Ti₂N/ZnTe(110) Schottky junction
functional: ML-r2SCAN with HSE06 band edges
remark: this method failed a lab check
Schottky barrier to the conduction band: 0.98 eV

Au2Ga on GaAs(110)
functional: ML-r2SCAN with HSE06 band edges
remark: this method failed a lab check
Schottky barrier to the conduction band: 0.87 eV